Surrogate-model predictions

Within estimated r²SCAN+rVV10, a Nb3Al2C(110) [P4_132]/YGa2(11-20) [P6/mmm] stack is found to have a separation work of 2.84 J/m². a SiS2(100) [Ibam]/MgCl2(0001) [P-3m1] stack was studied in estimated r²SCAN+rVV10, where its separation work equals 0.11 J/m². Within estimated r²SCAN+rVV10, a Pd(100) [Fm-3m]/Pd2B(010) [Pnnm] stack is found to have a separation work of 3.28 J/m². Within estimated r²SCAN+rVV10, a TiSi2(021) [Cmcm]/LaCuO3(10-14) [R-3c] stack is found to have a separation work of 3.17 J/m². Pb(111) on KMgF3(110) (cubic perovskite structure) was studied in estimated r²SCAN+rVV10 (remark: this method failed a lab check: a work of adhesion's change between two substrates), where its ideal work of separation (W_sep) equals 0.32 J/m². Im-3m Nb(110) on Im-3m Li(100) was studied in estimated r²SCAN+rVV10, where its separation work equals 1.68 J/m². a LaNi2(111) [Fd-3m]/PrN(100) [Fm-3m] stack was studied in estimated r²SCAN+rVV10 (remark: this method failed a lab check: work of separation), where its separation work equals 1.57 J/m². Within estimated r²SCAN+rVV10, an InSe(0001) [R3m]/BAs(111)B [F-43m] stack is found to have a separation work of 0.27 J/m². a Tl(0001) [P6_3/mmc]/Nb2C(011) [Pnma] stack was studied in estimated r²SCAN+rVV10, where its separation work equals 1.73 J/m². Within estimated r²SCAN+rVV10, a PrMg(110) [Pm-3m]/YGe(111) [Cmcm] stack is found to have a separation work of 1.74 J/m². a HfW2(100) [Fd-3m]/SmSI(0001) [R-3m] stack was studied in estimated r²SCAN+rVV10 (remark: this method failed a lab check: work of separation), where its separation work equals 0.91 J/m². a CoGe2(111) [Cmce]/LaOF(001) [P4/nmm] stack was studied in estimated r²SCAN+rVV10 (remark: this method failed a lab check: work of separation), where its separation work equals 0.61 J/m². Within estimated r²SCAN+rVV10, a PdCu3(110) [Pm-3m]/ZrO2(001) [P4_2/nmc] stack (remark: this method failed a lab check: work of separation) is found to have a separation work of 1.28 J/m². a TiW(110) [Fd-3m] [bcc (110)]/TbZn(111) [Pm-3m] stack was studied in estimated r²SCAN+rVV10, where its separation work equals 3.12 J/m². Within estimated r²SCAN+rVV10, a FeNi3(110) [Pm-3m]/ZnSnF6(01-12) [R-3] stack (remark: this method failed a lab check: work of separation) is found to have a separation work of 0.84 J/m². a TaB(111) [Cmcm]/TiC(100) [Fm-3m] stack was studied in estimated r²SCAN+rVV10, where its separation work equals 3.35 J/m².